{"formula": "CaMgPd2Bi2", "sg": "P21/m", "case": "(111) surface", "xc": "ML-r2SCAN+rVV10", "work function [eV]": 3.91}
{"formula": "amorphous H26Mg28Nb14W32 (2.492 g/cc)", "xc": "ML-r2SCAN+rVV10", "remark": "a learned potential made the glass", "Young's modulus [GPa]": 140}
{"formula": "MgAl2SiN4", "sg": "Cmc21", "case": "(110) surface", "xc": "ML-r²SCAN", "ionization potential [eV]": 5.17}
{"formula": "largely disordered CrMg/amorphous ZrO2 stack", "xc": "ML-r²SCAN", "remark": "a learned potential made the glass", "unrelaxed work of separation [J/m²]": 3.02}
{"formula": "amorphous Si51Mg36B13 oxynitride with 23% N", "xc": "ML-r2SCAN+rVV10", "remark": "a learned potential made the glass", "formation energy [eV/atom]": -2.46}
{"formula": "La2Ni12Si7", "sg": "P-6", "case": "(10-10) surface", "xc": "ML-r²SCAN", "adsorption energy of H by r2SCAN [eV]": -0.75}
{"formula": "C27H26O5S", "sg": "P1", "xc": "ML-r2SCAN+rVV10", "hole mass [m_e]": 14.1}
{"formula": "Ca2AlV2O7F3", "sg": "P21/m", "xc": "ML-r²SCAN", "formation energy [eV/atom]": -3.26}
{"formula": "interface between YAu and CdZnTe2(001)", "xc": "ML-r2SCAN with HSE06 band edges", "remark": "this method failed a lab check", "electron barrier [eV]": 0.30}
{"formula": "film of CuAu(101) on BaO-terminated BaZrO3(001) (cubic perovskite type)", "xc": "ML-r2SCAN+rVV10 with HSE06 band edges", "electron barrier [eV]": 2.30}
{"formula": "ZnAl2S4", "sg": "I-4", "case": "interstitial S", "xc": "ML-r2SCAN+rVV10 with HSE06 band edges", "remark": "further charges may be stable", "transition level above valence band (0/-1) [eV]": 3.00}
{"formula": "Ir(111) on C(110) (diamond structure)", "xc": "ML-r2SCAN+rVV10 with HSE06 band edges", "electron barrier [eV]": 4.13}
{"formula": "GeSeS", "sg": "P212121", "case": "neutral V_Ge, Ge-rich limit", "xc": "ML-r2SCAN+rVV10", "formation energy [eV]": 2.46}
{"formula": "Cu6As4S9", "sg": "P1", "xc": "an ML model of an optimally tuned hybrid with spin-orbit coupling", "predicted band gap [eV]": 0.99}
{"formula": "LaScO3(001)/SrGd2O4(001) junction", "xc": "ML-r2SCAN+rVV10", "remark": "this method failed a lab check", "work of separation [J/m²]": 1.76}
{"formula": "Al0.1875Ga0.8125P/In0.375Al0.3125Ga0.3125As on GaAs(001)", "xc": "ML-HSE06+SOC", "remark": "this method failed a lab check", "hole barrier from the first layer into the second [eV]": -0.37}
{"formula": "Ca2ScSbN4", "sg": "I-4", "xc": "ML-HSE06", "predicted band gap [eV]": 3.50}
{"formula": "La2WS6", "sg": "C2/c", "xc": "ML-r2SCAN+U", "electronic permittivity": 7.33}
{"formula": "1L ZrSe2 contacted by ZrC(100)", "xc": "ML-r2SCAN+rVV10", "unrelaxed work of separation [J/m²]": 0.80}
{"formula": "amorphous TeO2-ZrO2-Ta2O5 (35.8 mol% ZrO2 and 15.6 mol% Ta2O5, balance TeO2)", "xc": "ML-r2SCAN+rVV10", "remark": "a learned potential made the glass", "formation energy [eV/atom]": -2.44}
{"formula": "Ni(001) on LaOBr(001) (matlockite structure)", "xc": "ML-r2SCAN+rVV10", "remark": "this method failed a lab check", "work of separation [J/m²]": 0.66}
{"formula": "HfTi2Ni4Sb4", "sg": "I-42m", "case": "(001) surface, from the bulk band edges", "xc": "ML-HSE06", "ionization potential [eV]": 4.61}
{"formula": "Eu2CSi12O4", "sg": "R-3m", "case": "temperature: 300", "xc": "ML-r²SCAN", "mean lattice thermal conductivity with one isotope of each element at 300 K by the Boltzmann equation in r2SCAN [W/(m K)]": 17.6}
{"formula": "CdSn12Te10S3", "sg": "P-1", "xc": "ML-r2SCAN+rVV10, without spin-orbit coupling, over all directions", "electron effective mass [m_e]": 0.228}
{"formula": "ZnGa2Se4", "sg": "I-4m2", "xc": "ML-r²SCAN", "bulk modulus [GPa]": 48.3}
{"formula": "Au dissolved in Al at 800 K", "xc": "ML-r²SCAN", "free energy of segregation to grain boundaries [eV]": -0.43}
{"formula": "Ti4Co3", "sg": "R-3", "xc": "ML-r²SCAN", "bulk modulus [GPa]": 148}
{"formula": "1L SnSe2 contacted by HfN(100)", "xc": "ML-r2SCAN+rVV10", "unrelaxed work of separation [J/m²]": 2.98}
{"formula": "Na2CaZn3Cd3Se8", "sg": "Cc", "xc": "ML-r2SCAN+rVV10", "hole mass [m_e]": 1.07}
{"formula": "YCuTeS", "sg": "R-3m", "xc": "ML-r2SCANh", "static dielectric constant": 14.2}
{"formula": "ThSe(100) on TaVO5(100)", "xc": "ML-r2SCAN+rVV10 with HSE06 band edges", "remark": "this method failed a lab check", "electron barrier [eV]": 0.04}
{"formula": "PrScSiO5", "sg": "P-1", "case": "T = 300 K", "xc": "ML-r²SCAN", "isotopically pure lattice thermal conductivity [W/(m K)]": 4.0}